Estimates for ideal, clean interfaces

[estimated r2SCAN+rVV10] tetragonal MgF2 (101) with a cubic MgAu (110) overlayer (remark: this method failed a lab check: work of separation): work per unit area to separate the interface into two free surfaces = 0.97 J/m2
[estimated r2SCAN+rVV10] orthorhombic Ca2Ga2O5 (010) with an orthorhombic Pd3B (010) overlayer (remark: this method failed a lab check: work of separation): work per unit area to separate the interface into two free surfaces = 1.36 J/m2
[estimated r2SCAN+rVV10] monoclinic Y2Si2O7 (110) with a monoclinic TiS3 (10-1) overlayer: work per unit area to separate the interface into two free surfaces = 0.47 J/m2
[estimated r2SCAN+rVV10] hexagonal Hf (10-11) with a L12-ordered CuAu3 (100) overlayer: work per unit area to separate the interface into two free surfaces = 4.28 J/m2
[estimated r2SCAN+rVV10] orthorhombic Ba2ZnSb2 (010) with a trigonal MgI2 (0001) overlayer: work per unit area to separate the interface into two free surfaces = 0.27 J/m2
[estimated r2SCAN+rVV10] cubic FeNi3 (100) with a body-centered cubic Ta (110) overlayer: work per unit area to separate the interface into two free surfaces = 5.35 J/m2
[estimated r2SCAN+rVV10] CsCl-type PrMg (111) with a cubic Ir (110) overlayer: work per unit area to separate the interface into two free surfaces = 4.43 J/m2
[estimated r2SCAN+rVV10] Pm-3m PdCu3(110) on Fd-3m YRh2(100): work per unit area to separate the interface into two free surfaces = 3.32 J/m2
[estimated r2SCAN+rVV10] hexagonal YSi2 (10-10) with a cubic Co2MnSi (110) overlayer: work per unit area to separate the interface into two free surfaces = 3 J/m2
[estimated r2SCAN+rVV10] I4/mcm Ta5Si3(101) on C2/c Ta2O5(100) (remark: this method failed a lab check: work of separation): work per unit area to separate the interface into two free surfaces = 2.26 J/m2
[estimated r2SCAN+rVV10] face-centered cubic Al (100) with a rhombohedral Pd20Te7 (11-20) overlayer: work per unit area to separate the interface into two free surfaces = 3.16 J/m2
[estimated r2SCAN+rVV10] trigonal SiO2 (01-11) with a cubic RuGe (110) overlayer: work per unit area to separate the interface into two free surfaces = 1.23 J/m2
[estimated r2SCAN+rVV10] rhombohedral LaSb5O12 (10-14) with a cubic LuRh2 (110) overlayer (remark: this method failed a lab check: work of separation): work per unit area to separate the interface into two free surfaces = 3.57 J/m2
[estimated r2SCAN+rVV10] P63/mmc Nb4AlC3(0001) on I41/amd TiO2(112) (remark: this method failed a lab check: work of separation): work per unit area to separate the interface into two free surfaces = 2.21 J/m2
[estimated r2SCAN+rVV10] B3 AlSb (110) with a rhombohedral Y2C (0001) overlayer (remark: this method failed a lab check: work of separation): work per unit area to separate the interface into two free surfaces = 1.9 J/m2
[estimated r2SCAN+rVV10] chalcopyrite CaGeN2 (001) with a cubic AgBr (100) overlayer: work per unit area to separate the interface into two free surfaces = 0.93 J/m2